Estimates, from a fitted model

# ML-estimated volume per atom [Å³]
ErRb: 53.9
Au₃Se₂S₂: 22.6
Li0.4Cu0.6S2In: 21.5
Y5Si14Rh4: 16.93
SbTe₂H₅N₂F₆: 13.59
SbH₃Cl₆O: 21.0
TmGa2Au: 18.63
TiP₂H₁₆C₆Br₂: 11.67
Li₃CaHP₂O₈: 10.35
PrSi2P: 20.9
ScC2H6SeBr3: 16.77
Ho₃Ge₄Ni₄: 16.58
SrCa₄Cu₂N₄: 18.34
Ti5Co3Sb8: 19.45
ScZnO₂: 12.24
YbV₂H₄NO₇: 10.87
NdB₂Pt₂C: 13.12
rhombohedral YbBi₂O₄ (R3̄m): 16.02
TbSc5CuO10: 11.64
Li₃ReO₅: 9.86
LaGa₃Al₄O₁₂: 10.18
RbGd4Ho2O7: 15.76
KLi₅Si₆O₆Br₂: 16.43
CsKF₃: 21.0
K₂ZrPt₃Se₆: 25.1
Sr₃Sb₄Te₉: 33.4
Ba₂Ho₂O₅: 17.49
Co₂BiAlP₂O₁₀: 11.44
BaGaBO₄: 14.07
Yb₆PdBr₁₀: 30.3
Ba₃Yb₂Si₃O₁₂: 14.42
NdZnSe₃: 24.0